# Output of a DFT surrogate for known or invented materials

Task: estimate the ML-DFT (r2SCAN) result for orthorhombic Ca2Li6O7Sn (Pnma) (at 300 K).
Answer: isotopically pure lattice thermal conductivity 3.9 W/mK

Task: estimate the ML-DFT (r2SCAN) result for hexagonal O9Si3SnSr (P-6c2) (at 300 K).
Answer: isotopically pure lattice thermal conductivity 3.6 W/mK